Thanks — so Na₃O₆SbSr₂ (space group C2/m) has an ML-estimated thermal expansion coefficient of 16 10⁻⁶ K⁻¹, right?

Caption: La₃Ni₁.₈₅Fe₀.₁₅O₆.₉₅ unit cell. ML-estimated linear thermal expansion coefficient: 12 ppm/°C.